ML-r²SCAN+rVV10 predicts that CdCN2(11-20) on a Ca2SnO4(101) substrate (remark: this method failed a lab check) has a work of separation of 1.11 J/m².
ML-r²SCAN+rVV10 gives boron calcium oxide glass (B0.84Ca0.16O1.42) (remark: a learned potential made the glass) a Young's modulus of 51.3 GPa.
ML-r²SCAN predicts that a-SiO2/(Nb,Sn)O_x/a-HfO2 (Nb:Sn = 75:25 in the interlayer) (remark: a learned potential made the glass; this method failed a lab check; the HfO2 is largely crystalline) has a threshold shift of -0.217 V.
ML-r²SCAN predicts that ZnLi3Y4(011) surface (Pmmm) has a work function of 2.97 eV.
ML-r²SCAN with HSE06's shift gives AlLaTaON glass (33.5 at.% Al, 3.6 at.% La, 3.2 at.% Ta, 51.3 at.% O and 8.3 at.% N) (remark: a learned potential made the glass; this method failed a lab check) an estimated Tauc gap of 4.89 eV.
an ML model of the study of adsorption in HSE06+D4 (starting from r²SCAN's structures) gives ordered Cs0.5Rb0.5ErSe2(10-1) surface (Pc) an adsorption energy of H by HSE06+D4 of 1.44 eV.
ML-r²SCAN with HSE06 band edges predicts that a Hf5Si3/AlGaN2(0001) stack (remark: this method failed a lab check) has an electron barrier of 0.71 eV.
ML-r²SCAN predicts that Ni2S3(100) surface (C2/m) has a surface energy of 0.34 J/m².